Compound & Space group & Theory & Effective mass of electrons [mₑ] \\
\hline
LuSc5WN8 & Immm & ML-r2SCAN meta-GGA & 0.34 \\
NaAc₄Sn₂RhS₁₀ & Pnma, #62 & ML-r2SCAN meta-GGA & 1.18 \\
Rb₉In₂Cu₃S₉ (rubidium indium copper sulfide) & Pmm2, #25 & ML-r²SCAN+rVV10 & 0.43 \\
Sr₂InO₃Br & P4/nmm, #129 & ML-r²SCAN+rVV10 & 0.37 \\
SrLi₄Cu₄H₁₄Pd & P1̄, #2 & ML-r2SCAN meta-GGA & 0.57 \\
V2MoO8 & Cm & ML-r²SCAN+U+rVV10 & 1.33 \\
S9H10HoNO9 & P-1 & ML-r²SCAN+rVV10 & 6.1 \\
K₃ZnCl₅ (potassium zinc chloride) & I4/mcm, #140 & ML-r²SCAN+rVV10 & 0.48 \\